Output of a DFT surrogate for real and hypothetical materials

IrPt2Ti (space group P4/mmm) was studied in ML-r²SCAN, where its elastic constant (C33) equals 443 GPa.
Within ML-r²SCAN, Ga3Ti4W (space group P4/mmm) is found to have an elastic constant (C33) of 174 GPa.
Within ML-r²SCAN, Ga2CoNi3Ag4Rh2 (space group P-62m) is found to have an elastic constant (C33) of 220 GPa.
Within ML-r2SCAN+rVV10, BiS5Y6 (space group C2/m) is found to have an elastic constant (C33) of 135 GPa.
Sc2ZrPdZn2Al3 (space group Amm2) was studied in ML-r²SCAN, where its elastic constant (C33) equals 182 GPa.
Within ML-r²SCAN, BiS4Sc6 (space group Cmcm) is found to have an elastic constant (C33) of 156 GPa.
Ge3N2Sr7 (space group P-62m) was studied in ML-r²SCAN, where its elastic constant (C33) equals 79 GPa.
Within ML-r²SCAN, N4Sr2TaTi (space group P2/m) is found to have an elastic constant (C33) of 360 GPa.
Within ML-r²SCAN, DyRh3Si2 (space group P6/mmm) is found to have an elastic constant (C33) of 372 GPa.
C2GeSTi4 (space group P-6m2) was studied in ML-r²SCAN, where its elastic constant (C33) equals 339 GPa.
Within ML-r²SCAN, Si3Ti2Y3 (space group P63/mcm) is found to have an elastic constant (C33) of 187 GPa.
Within ML-r2SCAN+rVV10, SeSiTe3Zr (space group Cmc21) is found to have an elastic constant (C33) of 74 GPa.